Surrogate-model predictions

AlInP$_{2}$ (112) [zincblende (110)] covered by LaOBr (001) / ML-r2SCAN+rVV10 / work of separation: 0.33 J/m²
YIr$_{2}$ (111) covered by W$_{5}$Si$_{3}$ (101) / ML-r2SCAN+rVV10 / work of separation: 4.64 J/m²